# Machine-learning estimates for known or invented materials

With ML-PBEsol, we obtain for hexagonal MgNi3Au2 (space group P6_3/mmc) a bulk resistivity at room temperature of 10.6 micro-ohm cm.
Calculations on Co alloyed with F (T = 800 K) with ML-r2SCAN yield a segregation free energy at grain boundaries (ΔF_seg) of -1.25 eV.
Calculations on tetragonal CaBi2Te4 (space group I-4) with ML-r2SCAN yield a ΔEf of -0.64 eV per atom.
Calculations on the Pna2_1 ZnSiN2(100)/Pbca HfO2(001) interface with ML-r²SCAN+rVV10 with HSE06 band edges yield a VBO (ZnSiN2 relative to HfO2) of 1.48 eV.